To the reader: each result here is what a machine-learned model estimates the named functional would give, not a calculation or measurement. Some random noise has been added.

Applied to the Cu(001)/CaF2(111) (fluorite type) boundary decorated with 7.9e14 O atoms per square centimetre (remark: this method failed a lab check: a work of adhesion's change between two substrates), ML-predicted r²SCAN+rVV10 gives the relaxed work of adhesion as about 0.45 J/m2.
Here the relaxed work of separation (cost per unit area of detaching the film, with the impurity on the more favourable face) for LaInO3(010) (orthorhombic perovskite type) covered first with an amount of N equivalent to 0.36 ML and then with Ag(111) (remark: not checked against measurements) is given by ML-predicted r2SCAN meta-GGA as about 0.86 J/m2.
The interfacial work of separation (both surfaces relaxed, impurity retained by the one that binds it more strongly) for SiO2(001) (α-cristobalite structure) coated with Pt(111), with H at 11.1 atoms per nm² at the boundary (remark: not checked against measurements), according to ML-predicted r2SCAN meta-GGA, is 1.1 J/m2.
The relaxed work of separation that ML-predicted r2SCAN meta-GGA assigns to Zn(0001) deposited over Cl at a coverage of 3/4 ML on Ti-ended Ti2AlC(0001) (211 MAX type) (remark: not checked against measurements) is 0.1 J/m2.
The ML-predicted r²SCAN+rVV10 value of the film-substrate work of separation (including relaxation, with the impurity remaining on the surface where it is more stable) for the Ag(001)/ZrO2(101) (tetragonal zirconia structure) junction incorporating 8.8 atoms of F per square nanometre (remark: this method failed a lab check: a work of adhesion's change between two substrates) is 1.15 J/m2.
With ML-predicted r2SCAN meta-GGA, the interfacial work of separation (both surfaces relaxed, impurity retained by the one that binds it more strongly) for the Cu(111)/B-ended HfB2(0001) (aluminium diboride type) stack with 6.5 H atoms per square nanometre between the layers (remark: not checked against measurements) is 1.8 J/m2.
Result for Pb(001) deposited over a sheet density of 9.8e14 H atoms per cm² on RuSi(110) (caesium chloride type) (remark: this method has passed no lab check, and failed one on pairs that react), ML-predicted r²SCAN+rVV10 level, relaxed separation work (lower of the values for leaving the impurity on the film or on the substrate): about 0.8 J/m2.
Checked the ML-predicted r2SCAN meta-GGA work of separation (relaxed separated slabs minus the joined interface, per unit area, with the impurity on its preferred side) for Rh(001) on B-ended NbB2(0001) (aluminium diboride type) with 10.3 atoms of C per square nanometre trapped beneath the film (remark: not checked against measurements) and got 1.3 J/m2.
